Estimated by a model fitted to DFT

At the ML-predicted r2SCAN+rVV10 level, R3̄c LaAlO₃(101̄4) on top of F4̄3m CdSe(110) shows a work of separation of 0.84 J/m².
At the ML-predicted r2SCAN+rVV10 level, Ag(001)/orthorhombic perovskite-type NaTaO₃(120) (remark: this method failed a lab check: a work of adhesion's change between two substrates) shows a work of separation of 0.54 J/m².
At the ML-predicted r2SCAN+rVV10 level, Sc(0001)/rutile-type SnO₂(100) (remark: this method failed a lab check: a work of adhesion's change between two substrates) shows a work of separation of 6.07 J/m².
According to ML-predicted r2SCAN+rVV10, F4̄3m NbRuSb(100) on top of I4̄ ZnAl₂Te₄(100) has a work of separation of 1.22 J/m².
According to ML-predicted r2SCAN+rVV10, P4/nmm BaHBr(001) on top of Pnma SrCO₃(101) has a work of separation of 0.31 J/m².
According to ML-predicted r2SCAN+rVV10, Pnma Ir₂Si(100) on top of Fm3̄m Co₂FeSi(100) has a work of separation of 5.06 J/m².
At the ML-predicted r2SCAN+rVV10 level, P6/mmm YSi₂(112̄0) on top of Cmcm ZrTe₅(010) shows a work of separation of 0.45 J/m².
According to ML-predicted r2SCAN+rVV10, Fm3̄m Ni(111) on top of P6₃/mmc Hf(0001) has a work of separation of 4.98 J/m².
At the ML-predicted r2SCAN+rVV10 level, P-3m1 Sb2Te(0001) on P-3m1 Pd3P2S8(0001) (remark: this method failed a lab check: work of separation) shows a work of separation of 0.15 J/m².
According to ML-predicted r2SCAN+rVV10, Pm-3m TlBr(100) on Pmc21 InGaN2(100) [wurtzite (11-20)] has a work of separation of 0.71 J/m².
According to ML-predicted r2SCAN+rVV10, P4/mbm Mo₃B₂(110) on top of P2₁/m NbSe₃(001) has a work of separation of 3.04 J/m².
According to ML-predicted r2SCAN+rVV10, Pm3̄m Cu₃Au(100) on top of P3̄m1 Sb₂Te(0001) has a work of separation of 1.44 J/m².
At the ML-predicted r2SCAN+rVV10 level, Pnma NdBO₃(011) on top of Fdd2 PdF₄(010) shows a work of separation of 2.11 J/m².
According to ML-predicted r2SCAN+rVV10, I4/mcm Ta₂Si(101) on top of C2/m TiO(201̄) has a work of separation of 2.69 J/m².
At the ML-predicted r2SCAN+rVV10 level, Fm3̄m CoSi₂(110) on top of P4₂/mnm SnO₂(110) (remark: this method failed a lab check: work of separation) shows a work of separation of 2.1 J/m².
At the ML-predicted r2SCAN+rVV10 level, P6/mmm YGa₂(0001) on top of P4₁32 Ta₃Al₂C(110) shows a work of separation of 2.98 J/m².
At the ML-predicted r2SCAN+rVV10 level, P4/mmm BaNb4O6(001) on P213 RhSi(100) shows a work of separation of 1.35 J/m².
At the ML-predicted r2SCAN+rVV10 level, R3̄m PtCoO₂(011̄2) on top of P4̄m2 AlGaAs₂(100) [zincblende (110)] (remark: this method failed a lab check: work of separation) shows a work of separation of 1.35 J/m².
At the ML-predicted r2SCAN+rVV10 level, R32 Ni₃S₂(011̄2) on top of Pm3̄m LaMg(110) shows a work of separation of 3.2 J/m².
At the ML-predicted r2SCAN+rVV10 level, Pm3̄m NdB₆(111) on top of P6₃/mmc V₂AlC(0001) shows a work of separation of 3.98 J/m².
According to ML-predicted r2SCAN+rVV10, P6̄m2 ZrTe(101̄0) on top of Fm3̄m NaF(100) (remark: this method failed a lab check: work of separation) has a work of separation of 0.18 J/m².
At the ML-predicted r2SCAN+rVV10 level, P6422 TaSi2(10-10) on Fm-3m YN(100) (remark: this method failed a lab check: work of separation) shows a work of separation of 2.05 J/m².
At the ML-predicted r2SCAN+rVV10 level, R3̄ La₄Ti₃O₁₂(0001) on top of R3̄c Al₂O₃(0001) shows a work of separation of 2.24 J/m².
According to ML-predicted r2SCAN+rVV10, Pm-3m Ni3Ge(111) on P63/mmc Zr(0001) has a work of separation of 4.3 J/m².
According to ML-predicted r2SCAN+rVV10, Cmcm ZrSi₂(001) on top of Fm3̄m Rb₂SnCl₆(100) (remark: this method failed a lab check: work of separation) has a work of separation of 0.45 J/m².
At the ML-predicted r2SCAN+rVV10 level, I4/mcm CoSn2(101) on Cmcm NiB(111) shows a work of separation of 1.92 J/m².
At the ML-predicted r2SCAN+rVV10 level, I4/mmm HfH₂(101) on top of R3̄c Cr₂O₃(011̄2) (remark: this method failed a lab check: work of separation) shows a work of separation of 2.29 J/m².
According to ML-predicted r2SCAN+rVV10, Pnma CaH₂(100) on top of P2₁/c ZrO₂(111̄) has a work of separation of 1.45 J/m².
According to ML-predicted r2SCAN+rVV10, Pm-3m TmAu(100) on P63/mmc NiSb(10-10) has a work of separation of 2.44 J/m².
At the ML-predicted r2SCAN+rVV10 level, Cmcm Pd₃Te₂(021) on top of R3̄m As(0001) shows a work of separation of 0.84 J/m².
At the ML-predicted r2SCAN+rVV10 level, Ce(111)/N-terminated ε-Fe2N-type Ta₂N(112̄1) (remark: this method has passed no lab check, and failed one on pairs that react) shows a work of separation of 3.12 J/m².
According to ML-predicted r2SCAN+rVV10, F4̄3m BeTe(110) on top of R3̄m CaGa₂As₂(112̄0) has a work of separation of 0.41 J/m².